Estimates for ideal, clean interfaces

Q: What does estimated r2SCAN+rVV10 give for I-42m Cu2HgSiTe4(001) on Pm-3m Na3OCl(100)?
A: The W$_{sep}$ is 0.86 J/m2.

Q: What does estimated r2SCAN+rVV10 give for a film of HfC(100) on Ba$_4$Sb$_2$O(101) (remark: this method failed a lab check: work of separation)?
A: The W$_{sep}$ is 0.84 J/m2.

Q: What does estimated r2SCAN+rVV10 give for a film of Mg(10-11) on monoclinic MoO$_2$(10-1)?
A: The W$_{sep}$ is 2.37 J/m2.

Task: estimate the estimated r2SCAN+rVV10 result for a film of Ga$_2$AsP(100) [zincblende (110)] on Sm$_2$O$_2$Te(101).
Answer: W$_{sep}$ 0.69 J/m2

Task: estimate the estimated r2SCAN+rVV10 result for a film of NdCd(110) on MgPd(111).
Answer: W$_{sep}$ 2.48 J/m2

Q: What does estimated r2SCAN+rVV10 give for a film of NbC(100) on TbHg(111)?
A: The W$_{sep}$ is 2.22 J/m2.

Q: What does estimated r2SCAN+rVV10 give for a film of TiB$_2$(10-12) on LaMg$_2$(110)?
A: The W$_{sep}$ is 3.19 J/m2.

Q: What does estimated r2SCAN+rVV10 give for P21/m In6S7(001) on I4/mmm BaO2(001)?
A: The W$_{sep}$ is 0.35 J/m2.